Estimates for ideal, clean interfaces

hexagonal Ti(10-11) on a hexagonal NdGa2(10-11) substrate
functional: estimated r²SCAN+rVV10
work of separation per unit area: 3.16 J m⁻²

P-6m2 WC(11-20) on P63/m Si3N4(10-10)
functional: estimated r²SCAN+rVV10
remark: this method failed a lab check: work of separation
work of separation per unit area: 3.23 J m⁻²

cubic Nb3Au(110) on a cubic InSb(110) substrate
functional: estimated r²SCAN+rVV10
remark: this method failed a lab check: work of separation
work of separation per unit area: 2.49 J m⁻²

hexagonal TaB2(10-11) on a cubic LiH(100) substrate
functional: estimated r²SCAN+rVV10
remark: this method failed a lab check: work of separation
work of separation per unit area: 1.36 J m⁻²

cubic ScNi2(110) on a rhombohedral SrCN2(01-12) substrate
functional: estimated r²SCAN+rVV10
remark: this method failed a lab check: work of separation
work of separation per unit area: 1.45 J m⁻²

R-3c Ti2O3(11-20) on P63/mmc Ru2B3(10-12)
functional: estimated r²SCAN+rVV10
work of separation per unit area: 2.54 J m⁻²

I41/amd YSi2(101) on P42/mnm CrO2(100)
functional: estimated r²SCAN+rVV10
work of separation per unit area: 2.63 J m⁻²

P4/mmm CoPt(001) on I-42m Cu2ZnGeSe4(001)
functional: estimated r²SCAN+rVV10
remark: this method failed a lab check: work of separation
work of separation per unit area: 2.34 J m⁻²

cubic CuAu3(100) on a cubic Co2MnSi(111) substrate
functional: estimated r²SCAN+rVV10
work of separation per unit area: 3.34 J m⁻²

tetragonal Cu2HgSiTe4(110) on a trigonal Ge2As2Te5(0001) substrate
functional: estimated r²SCAN+rVV10
work of separation per unit area: 0.33 J m⁻²

cubic Cu3Au(110) on an orthorhombic ZrSi2(010) substrate
functional: estimated r²SCAN+rVV10
work of separation per unit area: 3.66 J m⁻²

cubic YAg(110) on a cubic Mo3Ge(100) substrate
functional: estimated r²SCAN+rVV10
work of separation per unit area: 2.97 J m⁻²

molybdenum disilicide-structured WSi2(110)–NiAl(110) interface
functional: estimated r²SCAN+rVV10
remark: this method has passed no lab check, and failed one on pairs that react
interface separation energy: 3.42 J m⁻²

hexagonal ThIr5(10-10) on a tetragonal Sr2ZnN2(001) substrate
functional: estimated r²SCAN+rVV10
remark: this method failed a lab check: work of separation
work of separation per unit area: 1.79 J m⁻²

hexagonal YSi2(11-20) on an orthorhombic Pd3Te2(110) substrate
functional: estimated r²SCAN+rVV10
work of separation per unit area: 2.06 J m⁻²

Fm-3m ZrC(100) on I41/amd Sn(110)
functional: estimated r²SCAN+rVV10
work of separation per unit area: 1.48 J m⁻²

scheelite-structured CaWO4(112)–CuZn(110) interface
functional: estimated r²SCAN+rVV10
remark: this method failed a lab check: a work of adhesion's change between two substrates
interface separation energy: 0.55 J m⁻²

I41/amd Mo2N(001) on Pm-3m NdZn(100)
functional: estimated r²SCAN+rVV10
work of separation per unit area: 2.94 J m⁻²

cubic MgAg(100) on an orthorhombic CaZrO3(100) substrate
functional: estimated r²SCAN+rVV10
remark: this method failed a lab check: work of separation
work of separation per unit area: 1.27 J m⁻²

cubic Mo3Ge(111) on a cubic MgCu2(100) substrate
functional: estimated r²SCAN+rVV10
work of separation per unit area: 3.35 J m⁻²

TiO2(100) (P42/mnm) on a tetragonal YPO4(100) substrate
functional: estimated r²SCAN+rVV10
work of separation per unit area: 0.57 J m⁻²

cubic Pd(100) on a cubic Au(100) substrate
functional: estimated r²SCAN+rVV10
work of separation per unit area: 3.23 J m⁻²

rhombohedral Ti8C5(0001) on a tetragonal ZrO2(101) substrate
functional: estimated r²SCAN+rVV10
remark: this method failed a lab check: work of separation
work of separation per unit area: 3.09 J m⁻²

Pnma GdScO3(001) on Fm-3m Li2S(110)
functional: estimated r²SCAN+rVV10
work of separation per unit area: 1.34 J m⁻²

cubic CuAu3(110) on an orthorhombic FeSe2(101) substrate
functional: estimated r²SCAN+rVV10
remark: this method failed a lab check: work of separation
work of separation per unit area: 1.45 J m⁻²

cubic YNi2(100) on a tetragonal WSi2(001) substrate
functional: estimated r²SCAN+rVV10
work of separation per unit area: 3.93 J m⁻²

hexagonal MgTe(11-20) on a rhombohedral RbNdO2(10-14) substrate
functional: estimated r²SCAN+rVV10
work of separation per unit area: 0.71 J m⁻²

monoclinic MgV2O6(001) on a hexagonal WSe2(0001) substrate
functional: estimated r²SCAN+rVV10
work of separation per unit area: 0.23 J m⁻²

cubic Co2MnGe(111) on a rhombohedral LiPb(11-20) substrate
functional: estimated r²SCAN+rVV10
work of separation per unit area: 2.41 J m⁻²

trigonal TiTe2(0001) on a trigonal Ti3O(0001) substrate
functional: estimated r²SCAN+rVV10
work of separation per unit area: 2.17 J m⁻²

cubic Ca(110) on a tetragonal Ba2PbO4(001) substrate
functional: estimated r²SCAN+rVV10
remark: this method failed a lab check: work of separation
work of separation per unit area: 1.92 J m⁻²

tetragonal PtS(100) on a rhombohedral KHoS2(0001) substrate
functional: estimated r²SCAN+rVV10
work of separation per unit area: 0.88 J m⁻²